Estimated by a model fitted to DFT

| Formula | Space group | Case | Theory | Result |
|---|---|---|---|---|
| polar orthorhombic hafnium dioxide | Pca2_1, No. 29 | substitutional Sr on the Hf site complexed with vanadium at an interstitial site | ML-HSE06 | E_bind for (Sr(Hf)–vanadium(i))⁴⁻ formed from Sr(Hf)²⁻ + vanadium(i)²⁻ (> 0 is attractive) -0.11 eV |
| β-Ga2O3 | - | complex of Mo at a Ga site and the O vacancy | estimated HSE06 | binding energy (positive if they attract) (Mo_Ga(+2) + v_O(+2) → Mo_Ga–v_O(+4)) -1.22 eV |
| 4H-SiC | - | B on C's site next to Bi on C's site | surrogate HSE06 | binding energy (positive if they attract) (Fermi level at the conduction band's bottom) 0.01 eV |
| alpha-Al2O3 | R-3c | complex of iron at an aluminum site and lanthanum in place of one aluminum atom | ML-predicted HSE06 | binding energy (attraction positive) for Fe_Al(0) + La_Al(0) → Fe_Al–La_Al(0) 0.31 eV |